Properties predicted by machine learning (not first-principles results).

With ML-r2SCAN, we obtain for SrMnN2 (P4/nmm, #129) a Drude plasma frequency of 2.10 eV. With ML-r2SCAN, we obtain for a dilute As dopant in Nb (Fm-3m, #225) a solution energy E_sol (elemental solute reference) of -1.20 eV. Calculations on Zr2SbO3 (P4/nmm, #129) with ML-PBEsol yield a K0 of 149 GPa. With ML-r²SCAN+rVV10 with HSE06 band edges, we obtain for PdS2 monolayer in contact with RhTe2 (remark: this method failed a lab check) a Schottky barrier to the conduction band of 0.96 eV. Calculations on a (01-1) slab of Lu8Sc7CrO24 (P-1, #2) with ML-r2SCAN yield an E_vac − E_VBM of 4.97 eV. Calculations on ZrCu2SnHgSe4S2 (Fmm2) with ML-r2SCAN (remark: without LO-TO splitting) yield a highest-frequency Γ mode without LO–TO splitting of 340 cm^-1. Calculations on a (211) slab of Ti3Zn (Pm-3n, #223) with ML-r2SCAN yield a vacuum work function of 3.75 eV. With ML-r²SCAN with HSE06 band edges, we obtain for interstitial O (O_{i}) in Cu2SnO5 (P2/c, #13) (at the allowed chemical potentials that minimize its formation energy) (remark: further charges may be stable) a formation energy for EF in the middle of the band gap of 1.95 eV. With ML-r2SCAN, we obtain for a (321) slab of Mn3As (Pm-3n, #223) a surface energy of 1.06 J m⁻². Calculations on CoSnO3 (R3c) with ML-r²SCAN+U yield an estimated band gap of 1.57 eV. Calculations on V2B3(010) [Cmcm] deposited on CsBr(110) [Pm-3m] with ML-r²SCAN+rVV10 with HSE06 band edges (remark: this method failed a lab check) yield a Schottky barrier to the conduction band of 1.04 eV. Calculations on the Ti(0001)–TiO2(110) (rutile structure) interface with ML-r²SCAN+rVV10 (remark: this method failed a lab check) yield a reversible work per unit area to separate the interface into two free surfaces of 3.63 J m⁻². With ML-r²SCAN+rVV10, we obtain for a neutral Ge vacancy (VGe) in Ag2HgGeTe4 (I-42m, #121) (germanium-rich environment) an E_form of 1.81 eV. Calculations on Pb(OH)Br (Pnma, #62) with ML-r2SCAN yield a static relative permittivity of 25.0. Calculations on the (010) surface of BaSrTiO4 (Pnma) with ML-r2SCAN yield a surface energy of 0.79 J m⁻². With ML-r2SCAN, we obtain for PrAsS4 (I41/acd) (at 300 K) a kL (no isotope scattering) of 1.79 W/m-K. Calculations on NaNbSe6 (Cc, #9) with ML-r2SCAN yield a modulus of rigidity of 10.0 GPa. With ML-DD-r²SCANH with spin-orbit coupling, we obtain for WTeO6 (P-4, #81) an estimated band gap of 3.99 eV. With ML-PBEsol, we obtain for the (103) surface of Nb2Mn (I4/mmm) a surface energy of 2.68 J m⁻². Calculations on SrIn4Cu5Ni3Pt3 (P4/mmm) with ML-r2SCAN yield an estimated band gap of 0.00 eV. Calculations on an In0.8125Ga0.1875As0.6875P0.3125/In0.125Ga0.875As0.125Sb0.875 heterostructure grown on InP(001) with ML-HSE06 + spin-orbit coupling (remark: this method failed a lab check) yield a conduction-band offset (second layer minus the first layer) of 0.66 eV. Calculations on C10H12ITa3O6S (P21/m) with ML-r²SCAN+rVV10 yield an effective hole mass of 4.4 m_e. Calculations on a dilute Au dopant in Hg (P6/mmm, #191) with ML-r2SCAN yield a solution energy E_sol (elemental solute reference) of 0.13 eV. With ML-r²SCAN+rVV10 with HSE06 band edges, we obtain for the Ir(111)–PbWO4(001) (scheelite type) interface a Schottky barrier to the conduction band of 1.95 eV.